Surrogate-model predictions

| crystal | space group | system | functional | remark | result |
|---|---|---|---|---|---|
| monoclinic HfO2 | - | zirconium substituting for hafnium adjacent to lithium substituting for hafnium | ML-estimated DFT-HSE06 | shallow levels aren't counted | transition level above valence band (+1/0) 0.67 eV |
| wurtzite GaN | P63mc | In on Ga's site next to Re on Ga's site | ML-estimated DFT-HSE06 | shallow levels aren't counted | transition level above valence band (+2/+1) 1.61 eV |
| alpha-Al2O3 | R-3c | C on Al's site next to interstitial Cu | ML-DFT-HSE06 | shallow levels aren't counted | transition level above valence band (+2/+1) 4.04 eV |
| c-Si | - | interstitial copper adjacent to substitutional antimony | ML-estimated DFT-HSE06 | shallow levels aren't counted | transition level above valence band (+2/+1) 0.63 eV |
| 4H-SiC | - | titanium substituting for carbon adjacent to aluminum substituting for carbon | estimated DFT-HSE06 | shallow levels aren't counted | transition level above valence band (+2/+1) 0.63 eV |
| wurtzite AlN | - | tellurium substituting for nitrogen adjacent to lanthanum substituting for aluminum | estimated DFT-HSE06 | shallow levels aren't counted | transition level above valence band (+3/+2) 0.65 eV |